{"compound": "Tl3Zn3Fe17Mo6O48", "space_group": "P21", "method": "ML-r2SCAN+U", "electron effective mass [electron masses]": 8.5}
{"compound": "Sr4HfN4", "space_group": "P-1", "method": "ML-r²SCAN", "electron effective mass [electron masses]": 0.40}